Estimates, from a fitted model

# ML-estimated band-gap energy [eV]; ML-estimated bulk modulus B [GPa]; ML-estimated shear modulus G [GPa]; ML-estimated hardness [GPa]; ML-estimated thermal conductivity [W/(m K)]
KGaGe₀.₂₅Se₁.₇₅O₆ | 4.90 40 24 3.48 1.80
RbGd2Na3S5 | 3.12 40 22 1.72 1.17
BaLa₃.₈Nd₀.₂Ti₄O₁₅ | 3.84 150 75 7.5 1.38
W0.85Ta0.15O3 (P21/c) | 2.88 59 45 6.0 3.33
RuAuSbO₆ | 0.94 190 71 9.2 7.4
ZnHg₃Se₁.₉₂Cl₄O₀.₀₈ | 2.27 26 10 0.67 0.379
sodium vanadium palladium sulfide NaVPdS₄ | 1.14 25 11 1.75 1.79
Li3B2P3O12 | 8.33 64 48 6.1 4.16
NaCa₂AsS₄ | 2.75 38 20 1.89 1.37
Gd0.99Ce0.01N (Fm-3m) | 1.31 170 100 12.0 7.2
EuI₁.₃₂Br₀.₆₈ | 3.02 26 11 0.70 0.74
titanium gadolinium oxide Ti₀.₇₃Gd₀.₂₇O₂ | 3.46 170 73 7.9 2.37
lithium niobium tantalum oxide LiNb₀.₆₉Ta₀.₃₁O₃ | 3.91 120 69 7.4 3.27
YbB₂ClO₄ | 3.97 80 46 8.2 5.6
molybdenum tungsten sulfide Mo₀.₈₅W₀.₁₅S₂ | 1.96 54 41 6.0 70
TmTaTe4 | 0.29 35 20 1.64 1.11
Sn₂SbS₁.₆₉Se₀.₃₁I₃ | 1.57 20 10 0.78 0.485
Cu₁₀Mn₂Sb₄Se₁₃ | 0.85 52 20 2.02 1.00
Ti₂MnEu₂Se₆O | 0.95 56 25 2.51 0.87
Y₁.₂La₂.₈AlSbS₉ | 2.15 59 29 2.95 0.67
rubidium thallium bromide Rb₂TlBr₅ | 2.25 12 5.7 0.456 0.443
Cd0.99Ag0.01Te (F-43m) | 1.50 41 14 0.62 4.20
HfO₁.₀₄Se₀.₉₆ | 2.52 130 57 6.4 4.18
Cs2TeF6 | 5.15 16 7.6 1.07 0.68